Machine-learning estimates, not calculations

Formula  Functional  Work of separation (WoS) [J/m²]
C2/m ZnV2O6(201) on Cmcm BaZnOS(010)  surrogate r2SCAN+rVV10  0.66
tetragonal Pt2Si(112)/cubic FeCo(110)  surrogate r2SCAN+rVV10  4.11